We used a machine-learned model to estimate what the named method would give for every value below; these are not calculations or measurements. Some random noise has been added.

Using ML-estimated HSE06, we find that the pairing energy (neutral pair from neutral constituents, energy released on pairing) for Sc on Si's site next to interstitial Fe in diamond cubic Si (Fd-3m) is 1.97 eV.
For the sequential binding energy (energy with which the preformed neutral cluster holds one further neutral interstitial) for diamond cubic Si containing Ag at an interstitial site attached to the vacancy-centred Ge4V cluster, the ML-estimated HSE06 value is 4.3 eV.
ML-estimated HSE06 | Be on Ge's site next to N on Ge's site in diamond-cubic Ge (Fd-3m) | association energy (neutral defects, energy cost of separating the pair) | 1.5 eV
Our ML-estimated HSE06 estimate of the complex binding energy for neutral defects (> 0 is attractive) for Au on Si's site next to interstitial Zn in diamond cubic Si (Fd-3m) is 1.85 eV.
Method: ML-estimated HSE06; property: Eb for neutral defects (> 0 is attractive); structure: Na_{i}–La_{Ge} in zinc-blende Si0.5Ge0.5 (ordered alloy structure); value: about 2.0 eV.
Note on Nb on Si's site next to Pt on Si's site in diamond cubic Si (Fd-3m): binding energy (neutral pair from neutral constituents, energy released on pairing) with ML-estimated HSE06 is about 2.39 eV.
Checked the ML-estimated HSE06 binding energy (positive if they attract) (between neutral defects) for the (Zr$_\text{i}$ + Cr$_\text{i}$) complex in Si and got 1.0 eV.
The ML-estimated HSE06 functional places the trap binding energy (last interstitial only, all species neutral, positive if trapped) for the complex formed when an interstitial O atom joins a vacancy with two Mg on neighbouring lattice sites in germanium at 2.78 eV.
ML-estimated HSE06 puts the attachment energy (one extra neutral interstitial joining a neutral cluster, positive if bound) for the complex formed when interstitial Cl joins a monovacancy with four As substituted in its first shell in α-germanium at 1.8 eV.
System: a monovacancy with one Se and two Mg substituted in its first shell in diamond cubic Si (Fd-3m); functional: ML-estimated HSE06; total binding energy (fully separated minus clustered, neutral charge states throughout): 6.77 eV.
Modelling Bi on a lattice site neighboring Se on a lattice site in diamond-cubic Ge (#227) with ML-estimated HSE06, one finds that the Eb (neutral pair from neutral constituents, positive = bound) is about 1.18 eV.
When the zirconium-copper pair (Zr_Ge–Cu_i) in zinc-blende SiGe (alloy in an ordered configuration) is treated with ML-estimated HSE06, the Eb (positive means attraction) for neutral defects is about 0.9 eV.
What does ML-estimated HSE06 give for the capture energy (drop in energy on adding one neutral interstitial to the neutral cluster) of a vacancy with two Se on neighbouring lattice sites in silicon-I with an interstitial Ru atom attached? 2.2 eV.
For W on Ge's site next to interstitial vanadium in diamond-cubic Ge (Fd-3m), we find the ML-estimated HSE06 binding energy (positive if they attract) (between neutral defects) to be 2.34 eV.
For a N_{i}-S_{Si} pair in Si, the E_b (neutral pair from neutral constituents, positive if bound) at the ML-estimated HSE06 level of theory is 1.2 eV.
The total association energy (energy released when the vacancy and all dopants come together, all species neutral) that ML-estimated HSE06 assigns to a vacant site bordered by one Sb and one Sn in substitutional positions in diamond cubic Si (Fd-3m) is 3.1 eV.
With the ML-estimated HSE06 functional, the binding energy (positive if they attract) (between neutral defects) for a cadmium–hydrogen defect pair (Cd_Si–H_i) in zinc-blende GeSi (F-43m, ordered alloy) works out to 1.7 eV.
